Machine-learning estimates, not calculations

1. Pm3̄m TiTc(110)/Fm3̄m calcium(110) interface: surrogate r²SCAN+rVV10 work of separation 1.96 J/m²
2. I4̄ trinickel phosphide (110)/Pm3̄m strontium zirconate (100) interface: surrogate r²SCAN+rVV10 (remark: this method failed a lab check: work of separation) work of separation 1.51 J/m²
3. F4̄3m beryllium selenide (100)/Fm3̄m lead telluride (100) interface: surrogate r²SCAN+rVV10 work of separation 0.52 J/m²
4. Pnma ZrPtGe(101)/R3m indium monoselenide (0001) interface: surrogate r²SCAN+rVV10 (remark: this method failed a lab check: work of separation) work of separation 0.85 J/m²
5. P21/c Pd7Se2(001) on Fm-3m CoSi2(110): surrogate r²SCAN+rVV10 work of separation 3.02 J/m²
6. Im-3m W(110) on Cmcm TiSi2(001): surrogate r²SCAN+rVV10 work of separation 4.35 J/m²
7. I4/mmm tin(IV) fluoride (001)/R3m molybdenum disulfide (0001) interface: surrogate r²SCAN+rVV10 work of separation 0.19 J/m²
8. P6₃/mcm Mn₅Ge₃(101̄0)/Fd3̄m germanium(110) interface: surrogate r²SCAN+rVV10 (remark: this method failed a lab check: work of separation) work of separation 1.99 J/m²
9. P3̄m1 CaMg₂Bi₂(101̄1)/Fm3̄m potassium selenide (110) interface: surrogate r²SCAN+rVV10 work of separation 0.63 J/m²
10. Pm3̄m rubidium auride oxide (110)/F4̄3m aluminum arsenide (100) interface: surrogate r²SCAN+rVV10 work of separation 0.69 J/m²
11. I4/mmm tungsten disilicide (001)/P6₃/mmc hafnium(0001) interface: surrogate r²SCAN+rVV10 work of separation 4.48 J/m²
12. P-4m2 AlGaAs2(100) [zincblende (110)] on F-43m CdS(100): surrogate r²SCAN+rVV10 work of separation 1.25 J/m²